Machine-learning estimates for known or invented materials (not calculations):

Calculations on tetragonal TiMoPt2 intermetallic (space group P4/mmm) with ML-DFT (r2SCAN) yield a K0 of 256 GPa.
Calculations on monoclinic SrCu3Ni11Sn6Ge (space group Cm) with ML-DFT (r2SCAN) yield a K0 of 127 GPa.
With ML-DFT (PBEsol), we obtain for cubic nickel platinum arsenide (Ni6PtAs) (space group Fm-3m) a K0 of 227 GPa.
With ML-DFT (r2SCAN), we obtain for tetragonal Pt5GaAl4 intermetallic (space group P4/mmm) a K0 of 199 GPa.